Neural-network predictions.

Calculations on AgAl on amorphous HfO2 with ML-DFT-r2SCAN (remark: a learned potential made the glass; this method failed a lab check) yield an effective work function of 3.5 eV. Calculations on a β-Al1.5In0.25Ga0.25O3/β-Ga0.75Al1.25O3 heterostructure (substrate: β-AlGaO3(010)) with an ML model of a dielectric-dependent hybrid+SOC (remark: this method failed a lab check) yield a hole barrier from the first layer into the second of -0.1 eV. Calculations on Pd2Ga5Al6ScSm4 in C2/m with ML-DFT-r2SCAN yield a plasma energy in r2SCAN of 3.0 eV. With ML-DFT-r2SCAN, we obtain for Mo3Zr2Si4 in P21/m an estimated band gap of 0.0 eV. With ML-DFT-r2SCAN, we obtain for the crystalline CuIr–SiO2 interface (remark: a learned potential made the glass; this method failed a lab check) an effective work function of 4.9 eV. Calculations on the (0001) face of PdSi in R-3 with ML-DFT-r2SCAN yield an adsorption energy of NH3 by r2SCAN of -0.9 eV. Calculations on the (001) face of WSbOF9 in P4/n (from the bulk band edges) with ML-DFT-HSE06 yield an ionization potential of 11.6 eV. With ML-DFT-r2SCAN, we obtain for the (10-11) surface of Ba8Sb10O27 in R-3 a surface energy of 0.6 J/m². Calculations on NaH2NbSe4 in Fddd with ML-r²SCAN+rVV10 yield a hole mass of 1.4 m_e. With ML-HSE06+SOC, we obtain for ZnS0.625Te0.375/Hg0.125Mg0.875S on ZnSe(001) (remark: this method failed a lab check) an electron barrier from the first layer into the second of -0.3 eV. Calculations on SiO2/HfO2 (amorphous, oxide dipole layer with Ga/Rb = 50/50) with ML-DFT-r2SCAN (remark: a learned potential made the glass; this method failed a lab check; the HfO2 is largely crystalline) yield a threshold shift of -1.01 V. Calculations on the (100) surface of K3AsS3 in P213 with ML-DFT-r2SCAN yield an ionization potential of 4.1 eV. With ML-r²SCAN, quasi-harmonic to first order, we obtain for Al8Pt4Ba in I4/mmm a mean linear thermal expansion at 300 K by r2SCAN of 11 10⁻⁶/K. Calculations on the (0001) surface of Y5Si3 in P63/mcm with ML-DFT-r2SCAN yield a work function of 2.4 eV. With ML-DFT-r2SCAN, we obtain for Al and Pd on each other's sites in AlPd in P213 (charge: 0) an energy to exchange two nearby atoms of 2.5 eV. Calculations on amorphous Hf84B16 oxynitride with 50% N with ML-DFT-r2SCAN (remark: a learned potential made the glass) yield a static dielectric constant of 22. With ML-DFT-r2SCAN, we obtain for GaInMgO4 in Cmcm (at 300 K) an isotopically pure lattice thermal conductivity of 20 W/(m K). With ML-DFT-r2SCAN, we obtain for FeNbZr in Amm2 (remark: without LO-TO splitting) a highest zone-center phonon frequency of 285 cm⁻¹. Calculations on the (001) face of W5RuN6 in I4/mmm with ML-DFT-r2SCAN yield a surface energy of 1.6 J/m². Calculations on Ag3PSe4 in P-43n with ML-DFT-HSE06 yield an electronic permittivity of 7.3. With ML-DFT-r2SCAN, we obtain for the largely disordered La3Zn–ZrO2 interface (remark: a learned potential made the glass) a unrelaxed work of separation of 4.1 J/m². Calculations on amorphous 46Al2O3·31Bi2O3·23CaO with ML-r²SCAN+rVV10 (remark: a learned potential made the glass) yield a density of 5.5 g/cm³. Calculations on a LaSc0.25Ga0.75O3/BaGe0.25Hf0.75O3 heterostructure (substrate: PrScO3(001)) with an ML model of a dielectric-dependent hybrid+SOC (remark: this method failed a lab check) yield an electron barrier from the first layer into the second of -0.6 eV. Calculations on the (02-3) surface of K4CoMo3O12 in P-1 (from the bulk band edges) with ML-DFT-HSE06 yield an ionization potential of 6.3 eV.